Crystal & Symmetry & Theory & Mean vibrational frequency [cm⁻¹] \\
\hline
Ag2HgSiTe3Se & Cm & ML-r2SCAN+rVV10 & 126 \\
MnSm$_{3}$LiSi$_{5}$O$_{16}$ & P$\bar{1}$ & ML-r²SCAN & 458 \\